Estimates, from a fitted model

For each compound: ML-estimated energy gap [electronvolts]; ML-estimated static dielectric constant; ML-estimated melting temperature [K]; ML-estimated Debye temperature θ_D [K]; ML-estimated modulus of compression [gigapascals]
Hg3Al1.8Bi0.2S6 is 2.25, 15.7, 1000, 186, 38.7
PBr3S is 2.89, 5.4, 350, 129, 9.1
K4P0.06Be0.94N2 is 1.54, 9.4, 910, 268, 29.2
Na0.7Tl1.3SnAs2S6 is 1.85, 24.5, 750, 194, 24.3
AgCd2InS4 is 1.87, 8.7, 1300, 209, 55
Ba0.8Hg0.2Se is 2.30, 13.7, 1600, 182, 41.6
STe is 1.38, 18.6, 590, 166, 17.0
orthorhombic GeSr0.6Mg0.4S3 (space group Pnma) is 2.95, 10.2, 1100, 288, 40.3
Ag2GeS4Zn is 2.54, 8.5, 1200, 254, 62
NaB0.1N0.9O3 is 4.22, 6.3, 590, 320, 24.2
CsPbBr0.7Cl2.3 is 2.79, 26.0, 800, 141, 18.6
AgCuHgSiTe4 is 0.80, 15.0, 920, 172, 47.5
Mn0.95Ti0.05O2 is 1.15, 25.9, 1700, 659, 190
Ga2SnSiS6 is 2.45, 14.1, 1100, 250, 31.4
LaMnTe0.24W0.76O6 is 2.17, 19.5, 1700, 373, 120
BaAu0.8Na1.2S2 is 2.66, 12.4, 1200, 204, 34.4